These calculated values have been blurred a little, so none is exact.

Our approximate DFT-HSE06 estimate of the (0/2-) charge transition level above the VBM for the complex formed by an Al-for-Ga substitution and interstitial O (Al_{Ga}–O_{i}) in beta-gallium oxide is about 3.87 eV.
Property: (2-/3-) charge transition level above the VBM; system: the complex formed by an Al-for-Si substitution and a Si-on-Hf antisite defect (Al_{Si}–Si_{Hf}) in HfSiO4 (hafnium silicate) (I41/amd, No. 141) (remark: Al_Si–Si_Hf can rearrange into a lower defect); approximate PBE0 value: about 6.40 eV.
With the approximate DFT-r2SCAN functional, the (0/1-) charge transition level above the VBM for the complex formed by a Fe-for-Ga substitution and interstitial N (Fe_{Ga}–N_{i}) in GaN (gallium nitride) works out to about 2.57 eV.
For the (1-/2-) charge transition level above the VBM of the complex formed by a C-for-O substitution and a Zr-for-Si substitution (C_{O}–Zr_{Si}) in low quartz (silica) (remark: C_O–Zr_Si(-1) has rearranged away from the named sites; C_O–Zr_Si(-2) has rearranged away from the named sites), approximate DFT-HSE06 yields about 5.50 eV.
